# Surrogate-model predictions for possibly hypothetical materials

* FeTlS$_2$ (space group #12): ML-r2SCAN+rVV10 (remark: without LO-TO splitting) highest-frequency Γ mode without LO–TO splitting 391 cm⁻¹
* Ca3Ga2Sn3O12 (space group I-42d): ML-r²SCAN (remark: without LO-TO splitting) highest-frequency Γ mode without LO–TO splitting 740 cm⁻¹